For comparison, Ta₇Cu₃O₁₇.₈₆S₁.₁₄ has an ML-estimated E_g of 1.80 electronvolts.